Estimates, from a fitted model

# ML-estimated hardness [gigapascals]; ML-estimated melting point [kelvins]; ML-estimated thermal conductivity [W/mK]; ML-estimated Debye θ [kelvin]; ML-estimated atomic volume Ω [Å³/atom]
Ta₀.₆As₀.₄ (No. 223) 7.3 2200 5.4 300 17.25
FeAl₂S₄ 3.76 1500 2.80 370 19.05
Ga₂MgGeO₆ 11.6 1800 6.2 570 10.71
GaMn₂B₂ 7.1 1500 11.6 560 9.61
Ta0.33Nb0.67C 16.5 3700 49.6 700 11.00
Ta0.79Re0.21 4.89 3000 41.1 290 17.19
Zr3B4 (Immm) 20.9 2800 53 710 12.00
Zr3C2Ge 4.12 2700 27.0 560 15.05